Machine-learning estimates, not calculations

P63/mmc Nb2GaC(0001) on Fm-3m YB12(111) by surrogate r2SCAN+rVV10 => work of separation 8.2 J/m²
tetragonal AgAlS2(101)/rhombohedral NaInSe2(10-14) interface by surrogate r2SCAN+rVV10 => work of separation 0.4 J/m²
trigonal CaMg2N2(0001)/tetragonal CdSnAs2(101) interface by surrogate r2SCAN+rVV10 => work of separation 0.65 J/m²
cubic Ta(110)/cubic YbIn(100) interface by surrogate r2SCAN+rVV10 => work of separation 2.94 J/m²
Pm-3m CsPbBr3(100) on R-3m KErS2(0001) by surrogate r2SCAN+rVV10 => work of separation 0.35 J/m²
orthorhombic BaSiO3(001)/tetragonal AlInP2(001) [zincblende (100)] interface by surrogate r2SCAN+rVV10 => work of separation 0.92 J/m²
P21/c Pd7Se2(100) on Fm-3m Li2O(111) by surrogate r2SCAN+rVV10 (remark: this method failed a lab check: work of separation) => work of separation 0.71 J/m²
tetragonal ZrS(001)/monoclinic NdB3O6(10-1) interface by surrogate r2SCAN+rVV10 (remark: this method failed a lab check: work of separation) => work of separation 0.54 J/m²
Fm-3m Pd(111) on R-3c Ba3W2O9(01-12) by surrogate r2SCAN+rVV10 (remark: this method failed a lab check: work of separation) => work of separation 0.79 J/m²
cubic Mo3Ge(110)/tetragonal Nb5Se4(100) interface by surrogate r2SCAN+rVV10 => work of separation 2.55 J/m²
R-3c Al2O3(0001) on P-3m1 Nd2O2S(0001) by surrogate r2SCAN+rVV10 => work of separation 1.9 J/m²
cubic BaMoO3(100)/orthorhombic Rb2PtS2(001) interface by surrogate r2SCAN+rVV10 (remark: this method failed a lab check: work of separation) => work of separation 0.47 J/m²
cubic Sr3SnO(100)/cubic SrTl(100) interface by surrogate r2SCAN+rVV10 => work of separation 1.23 J/m²
P-62m TaN(11-20) on Fd-3m Ti2C(110) by surrogate r2SCAN+rVV10 => work of separation 4.43 J/m²
Pm-3m RuAl(111) on Im-3m Cr(100) by surrogate r2SCAN+rVV10 => work of separation 4.99 J/m²
cubic ScNi2(111)/cubic ScPt3(111) interface by surrogate r2SCAN+rVV10 => work of separation 4.14 J/m²